Output of a DFT surrogate for possibly hypothetical materials (not first-principles results)

We ran ML-DFT (r2SCAN) on tetragonal Cu6Eu2P5 in I4/mmm and found that its θD (from mean phonon frequency) is 343 K.
When cubic Rh4AlNaO8 in F-43m is calculated with ML-DFT (r2SCAN), the θD (from mean phonon frequency) is 774 K.
When orthorhombic W2GdCsO8 in Aea2 is calculated with ML-DFT (r2SCAN), the θD (from mean phonon frequency) is 675 K.
When hexagonal NdB3N4 in P-62c is calculated with ML-DFT (r2SCAN), the θD (from mean phonon frequency) is 1288 K.
We ran ML-DFT (r2SCAN) on orthorhombic YK5Cs3H11 in Fddd and found that its θD (from mean phonon frequency) is 801 K.
We ran ML-r2SCAN+U on tetragonal NiRb3F7 in P4/mbm and found that its θD (from mean phonon frequency) is 462 K.
We ran ML-DFT (r2SCAN) on Ba2Ho(BO3)2F in P21/m and found that its θD (from mean phonon frequency) is 818 K.
We ran ML-DFT (r2SCAN) on PdCuBaSnS4 in I-4 and found that its θD (from mean phonon frequency) is 327 K.
When rhombohedral CaFeHfP3O12 in R3c is calculated with ML-r2SCAN+U, the θD (from mean phonon frequency) is 921 K.
When hexagonal Hf3ZrBaO9 in P-6c2 is calculated with ML-DFT (r2SCAN), the θD (from mean phonon frequency) is 647 K.
When Sn3Ge14TeSeS18 in Pna21 is calculated with ML-DFT (r2SCAN), the θD (from mean phonon frequency) is 340 K.
When monoclinic NH4InAsO4F in Cc is calculated with ML-r2SCAN+rVV10, the θD (from mean phonon frequency) is 1605 K.